Estimates, from a fitted model

# ML-estimated band gap [eV]; ML-estimated Debye temperature Θ_D [K]; ML-estimated thermal conductivity [W/(m K)]
CeMnN2, 0.92 446 8.2
TlBr0.98Cl0.02, 2.77 123 0.478
LiZnP2.4As0.6O9, 6.08 507 2.05
AuTe8O5, 1.20 199 1.21
Ho5O7, 5.30 385 9.9
R3m HBrO3, 5.13 249 1.45
GeTe3Pd, 0.64 175 1.79
Pt3S4, 0.89 257 18.9
HfEuS3, 1.22 273 1.50
Cu3Sb0.94Sn0.06S4, 0.89 301 3.16
Y0.8In0.2TaO4, 4.68 435 2.32
Nd2MgO2Cu2Se2, 2.11 290 2.09
C2/c Tl2In1.88Ga0.12SeS3, 2.27 157 0.61
Ga2Li2GeO6, 5.19 507 6.3
CdK3H5, 4.30 267 2.08
GaSnAsSe, 0.74 219 4.21
YKCs2Br6, 5.38 135 0.56
CoAl3K2Se6, 1.97 207 1.14
KCl0.99Br0.01, 8.33 229 5.4
RuSiS, 1.21 546 17.3
CdSi0.97Sn0.03P2, 2.20 359 10.9
Pmmn InFSe, 2.27 216 2.87
Cu3Mg2Ni2EuO12, 0.82 494 4.19
I41/a Be0.3Zn0.7SeO4, 4.44 337 2.89